Estimated by a model fitted to DFT

{"formula": "P6₃/mmc ScTe(10-10)/F-43m NiMnSb(111) interface", "xc": "ML-predicted r²SCAN+rVV10", "work of separation [J/m²]": 1.2}
{"formula": "Pmmn Cu₃Al(100)/R-3m SmSI(0001) interface", "xc": "ML-predicted r²SCAN+rVV10", "remark": "this method failed a lab check: work of separation", "work of separation [J/m²]": 0.36}
{"formula": "Cmcm YSi(010)/Fd-3m LiGa(110) interface", "xc": "ML-predicted r²SCAN+rVV10", "work of separation [J/m²]": 1.56}
{"formula": "P4/mmm TaRu(101)/Fm-3m PbTe(100) interface", "xc": "ML-predicted r²SCAN+rVV10", "remark": "this method failed a lab check: work of separation", "work of separation [J/m²]": 1.96}
{"formula": "Fm-3m ScSb(100) on Pm-3n Cr3Si(100)", "xc": "ML-predicted r²SCAN+rVV10", "work of separation [J/m²]": 2.03}
{"formula": "Cmc2₁ Bi₂SiO₅(100)/Pmc2₁ AlInN₂(010) [wurtzite (10-10)] interface", "xc": "ML-predicted r²SCAN+rVV10", "work of separation [J/m²]": 1.71}
{"formula": "I4/mmm TiGa₃(101)/P4/mmm MnPd(110) interface", "xc": "ML-predicted r²SCAN+rVV10", "work of separation [J/m²]": 3.1}
{"formula": "P6₃/mmc WB₂(0001)/Cmcm ScGe₂(010) interface", "xc": "ML-predicted r²SCAN+rVV10", "work of separation [J/m²]": 4.7}
{"formula": "P-4m2 AlInAs₂(001) [zincblende (100)]/Fm-3m CrN(100) interface", "xc": "ML-predicted r²SCAN+rVV10", "work of separation [J/m²]": 1.08}
{"formula": "P-43n Ag₃PO₄(110)/I-42m Cu₂ZnSiTe₄(110) interface", "xc": "ML-predicted r²SCAN+rVV10", "work of separation [J/m²]": 0.91}
{"formula": "Pmmn RuB₂(001)/Cmcm SrSn(010) interface", "xc": "ML-predicted r²SCAN+rVV10", "work of separation [J/m²]": 2.48}
{"formula": "I4/mcm Ta₂Ni(110)/F-43m CdSe(110) interface", "xc": "ML-predicted r²SCAN+rVV10", "remark": "this method failed a lab check: work of separation", "work of separation [J/m²]": 2.47}